Surrogate-model predictions

crystal	theory	work of separation [J m⁻²]
wolframite-type InNbO4(110) with a cubic Ar(110) overlayer	ML-predicted r2SCAN+rVV10	0.21
P63/m Si3N4(0001) on C2/c ZrMo2O8(20-1)	ML-predicted r2SCAN+rVV10	2.84